Machine-learning estimates, not calculations

CuAu(001) (P4/mmm) covered by Fe(111) (Im-3m) was studied in ML-estimated r2SCAN+rVV10, where its work of separation equals 3.85 J/m².
RbTmS2(10-14) (R-3m) covered by Li3Sb(111) (Fm-3m) was studied in ML-estimated r2SCAN+rVV10, where its work of separation equals 0.84 J/m².
Ni(001) bonded to Na2O(110) was studied in ML-estimated r2SCAN+rVV10 (remark: this method failed a lab check: a work of adhesion's change between two substrates), where its work of separation equals 1.41 J/m².
Nd2O2Te(103) (I4/mmm) covered by TiTc(110) (Pm-3m) was studied in ML-estimated r2SCAN+rVV10 (remark: this method failed a lab check: work of separation), where its work of separation equals 1.89 J/m².